monoclinic B2Li6O7 in P2_1, (102) face | ML-r2SCAN meta-GGA | surface formation energy 0.6 J/m^2
tetragonal AgAu4Nb in P4/mmm, (101) face | ML-DFT (PBEsol) | surface formation energy 1.4 J/m^2
cubic Be26GeS27 in F-43m, (110) face | ML-r2SCAN meta-GGA | surface formation energy 0.6 J/m^2
tetragonal ordered Ta0.5Nb0.5Sn2 in I4/mcm, (100) face | ML-r2SCAN meta-GGA | surface formation energy 1.1 J/m^2
orthorhombic BC5Li2 in Cmcm, (170) face | ML-r2SCAN meta-GGA | surface formation energy 1.0 J/m^2
monoclinic BiO3Rh in C2/m, (20-1) face | ML-r²SCAN+rVV10 | surface formation energy 0.9 J/m^2
orthorhombic OSb4Se5 in Pmn2_1, (010) face | ML-r²SCAN+rVV10 | surface formation energy 0.2 J/m^2
triclinic MnNd2O6Ti in P1, (010) face | ML-r2SCAN meta-GGA | surface formation energy 1.2 J/m^2
hexagonal AgTe3TlZn2 in P6_3/mmc, (11-28) face | ML-r²SCAN+rVV10 | surface formation energy 0.4 J/m^2
rooseveltite (bismuth(III) arsenate), (111) face | ML-r2SCAN meta-GGA | surface formation energy 0.5 J/m^2
Tl2ZrI4F2 in I4/mmm, (103) surface | ML-r²SCAN+rVV10 | surface formation energy 0.2 J/m^2
triclinic Cl4Np2O3 in P-1, (011) face | ML-r²SCAN+rVV10 | surface formation energy 0.2 J/m^2
bixbyite-type samarium(III) oxide, (111) face | ML-DFT (PBEsol) | surface formation energy 0.9 J/m^2
Sr2NbSi2 in Ibam, (010) surface | ML-r²SCAN+rVV10 | surface formation energy 0.6 J/m^2
RhPd3As8 in R-3, (01-12) surface | ML-r2SCAN meta-GGA | surface formation energy 1.0 J/m^2
hexagonal CsCdBr3 (caesium cadmium bromide) in P6_3/mmc, (20-23) face | ML-r2SCAN meta-GGA | surface formation energy 0.2 J/m^2
orthorhombic DyMgMo6Se9 in Immm, (011) face | ML-r2SCAN meta-GGA | surface formation energy 0.5 J/m^2
cubic B6Cr2Fe21 in Fm-3m, (331) face | ML-r2SCAN meta-GGA | surface formation energy 2.6 J/m^2
monoclinic AlGaGeMgN4 in Pc, (11-3) face | ML-r2SCAN meta-GGA | surface formation energy 2.0 J/m^2
monoclinic NaGe (sodium germanide) in C2/c, (10-1) face | ML-r²SCAN+rVV10 | surface formation energy 0.4 J/m^2
orthorhombic N4Sc3Ta in Cmmm, (151) face | ML-r²SCAN+rVV10 | surface formation energy 1.7 J/m^2
Cu2NiSeO6 in Ibca, (110) surface | ML-r²SCAN+U | surface formation energy 0.9 J/m^2
triclinic O8SnZr3 in P1, (-111) face | ML-r²SCAN+rVV10 | surface formation energy 1.6 J/m^2
monoclinic In2Te3 (diindium tritelluride) in C2/m, (13-1) face | ML-r²SCAN+rVV10 | surface formation energy 0.3 J/m^2
tetragonal Bi2O2Te (bismuth oxytelluride) in I4/mmm, (116) face | ML-r2SCAN meta-GGA | surface formation energy 0.5 J/m^2
tetragonal F13RbSb4 in I4/m, (310) face | ML-r2SCAN meta-GGA | surface formation energy 0.2 J/m^2
GaTiN2 in R-3m, (02-21) surface | ML-r2SCAN meta-GGA | surface formation energy 1.0 J/m^2
monoclinic AgHfKS3 in P2_1/m, (010) face | ML-r2SCAN meta-GGA | surface formation energy 0.4 J/m^2
Pd3As2S2 in I213, (100) surface | ML-r2SCAN meta-GGA | surface formation energy 0.5 J/m^2
tetragonal ordered Mg0.25Hg0.25Zn0.5S in I-42m, (001) face | ML-r2SCAN meta-GGA | surface formation energy 0.6 J/m^2
BeGaAsS in R3m, (01-18) surface | ML-r2SCAN meta-GGA | surface formation energy 0.7 J/m^2
Ca3Si2O7 in Ima2, (010) surface | ML-r2SCAN meta-GGA | surface formation energy 1.1 J/m^2